Estimated by a model fitted to DFT

Compound & Case & Method & Result \\
\hline
3C-SiC & Mn substituting for Si paired with Zn replacing a C atom & ML-predicted HSE06 & binding energy of the neutral pair 2.17 eV \\
baddeleyite-type HfO2 & Na substituting for Hf paired with Nb on the Hf site & ML-estimated HSE06 & complex binding energy, Na_Hf(0) + Nb_Hf(+1) → Na_Hf–Nb_Hf(+1) 0.23 eV \\
hexagonal GaN & B on Ga's site next to Nb on Ga's site & ML-HSE06 & stabilization energy of the pair in B_Ga(0) + Nb_Ga(+1) → B_Ga–Nb_Ga(+1) 0.25 eV \\